Estimates, from a fitted model

# ML-estimated static dielectric constant ε_s; ML-estimated shear modulus [GPa]; ML-estimated band-gap energy [eV]; ML-estimated heat conductivity [W/m·K]; ML-estimated Debye temperature [K]
Co$_{4}$Ho$_{2}$O$_{9}$: 12.3 87 1.62 5.9 500
S$_{0.3}$Se$_{0.7}$: 9.2 8.9 2.08 1.4 150
ScTmO$_{3}$: 23.3 91 5.89 2.9 510
Bi$_{2}$Tl$_{3}$I$_{9}$ [P-3m1, No. 164]: 19.1 7.2 1.79 0.32 100
PbTi$_{0.42}$Sn$_{0.58}$O$_{3}$ [P4mm, No. 99]: 752 52 3.20 2.5 310
CoTi$_{2}$Ca$_{2}$O$_{7}$: 34.1 56 2.27 2.0 500
NbTiAlO6: 25.6 103 3.45 3.0 710
Sm2EuO4: 20.3 57 2.42 2.4 350
AgInTi$_{2}$Ba$_{2}$S$_{8}$: 15.4 20.3 1.64 0.65 240
SbB$_{3}$O$_{6}$: 7.3 27.0 5.16 5.2 380
Zn$_{4}$AlBiO$_{7}$: 13.2 43.3 2.94 3.3 380
Cl$_{4}$Sn: 4.53 4.60 4.64 1.3 130
K0.6Rb0.4F [Fm-3m]: 6.0 15.1 10.21 2.3 280
Sr$_{2}$Ce$_{0.04}$Y$_{0.96}$NbLa$_{0.016}$O$_{6.032}$: 29.3 72 3.91 2.5 470
BiCsO$_{2}$: 13.1 11.6 2.90 1.1 150
CoMnLa$_{2}$S$_{6}$: 21.6 33.4 0.89 1.3 290